Predictions of a model fitted to DFT for known or invented materials (not simulated directly).

[ML-hybrid DFT (HSE06)] Ti(NH3)2C2O4 (C2/c): linear birefringence = 0.17
[ML-r2SCAN and HSE06] barium neodymium niobate (I4/m, No. 87): linear birefringence = 0.01